Properties predicted by machine learning:

compound	space group	system	functional	remark	result
SnSiAs2	P3m1	-	ML-HSE06	-	estimated band gap 0.26 eV
cubic MgPd(100) with a tetragonal Ba2Nb5O9(001) overlayer, fit 3	-	-	ML-r2SCAN+rVV10	this method failed a lab check	work of separation 1.67 J/m²
Pr5Rh4Ta10(100) slab	P4/mbm, no. 127	-	ML-r2SCAN	-	surface energy 1.64 J/m2
MnBi3Sb4S4O4	P-1, no. 2	-	ML-r2SCAN	-	electronic permittivity 11.5
Nb	Im-3m	dilute Pd solute	ML-r2SCAN	-	heat of solution from its element -0.89 eV
CuAlSn2P4	I-42m	-	ML-r2SCAN+rVV10	-	formation energy -0.26 eV/atom
La7CoCl12	R-3, no. 148	-	ML-HSE06	-	estimated band gap 0.53 eV
Sr2MnNbO6(100) slab	I4/mmm, no. 139	from the bulk band edges	ML-HSE06	-	ionization energy 6.13 eV